## ordered Hg0.5Cd0.5S in Pmn21, thorium substitutional on mercury, in the growth that favours it most
ML-r2SCAN+rVV10 with HSE06 band edges results
remark: further charges may be stable
ΔH_f (E_F = E_VBM + E_g/2): 0.92 eV

## Ge1 S2 in P212121
ML-r2SCAN results
optical permittivity ε_opt: 5.11